Estimates for ideal, clean interfaces

ML-estimated r²SCAN+rVV10 gives NaBr(100) with a BaMg2Sb2(0001) overlayer a work of separation of 0.42 J/m². ML-estimated r²SCAN+rVV10 predicts that Ni3Si(100) with a ScPd3(100) overlayer has a work of separation of 4.22 J/m². ML-estimated r²SCAN+rVV10 predicts that AlGa3N4(010) [wurtzite (11-20)] with a HfB2(11-20) overlayer (remark: this method failed a lab check: work of separation) has a work of separation of 2.79 J/m². ML-estimated r²SCAN+rVV10 predicts that Y2BiO2(101) with a W2C(101) overlayer has a work of separation of 2.65 J/m². ML-estimated r²SCAN+rVV10 gives NiAl(110) on BaWO4(001) (scheelite structure) (remark: this method failed a lab check: a work of adhesion's change between two substrates) a work of separation of 0.58 J/m². ML-estimated r²SCAN+rVV10 gives Fm-3m Yb(111) on Fd-3m ScNi2(100) a work of separation of 2.54 J/m². ML-estimated r²SCAN+rVV10 predicts that Im-3m Na(100) on Fm-3m ZrC(100) has a work of separation of 0.78 J/m². ML-estimated r²SCAN+rVV10 predicts that tetragonal BaTiO3(100) with a PrCd(111) overlayer (remark: this method failed a lab check: work of separation) has a work of separation of 2.34 J/m². ML-estimated r²SCAN+rVV10 predicts that Si(110) with a SrCuAs(10-10) overlayer has a work of separation of 1.46 J/m². ML-estimated r²SCAN+rVV10 gives Ni(001) bonded to MgSiN2(100) (remark: this method failed its lab check) a work of separation of 2.62 J/m². ML-estimated r²SCAN+rVV10 gives GaSb(110) with a cubic PbTiO3(110) overlayer a work of separation of 0.54 J/m². ML-estimated r²SCAN+rVV10 gives P21/m TiS3(10-1) on P41212 SiO2(001) a work of separation of 0.88 J/m².